# ML estimates for real and hypothetical materials

We ran ML-r2SCAN+U and HSE06 on FeTaWO6 (P42nm) and found that its reflectance below the gap is 0.160.

When Ag₅NiF₈ (I4̄) is calculated with ML-r2SCAN meta-GGA, the mean field temperature is 34 K.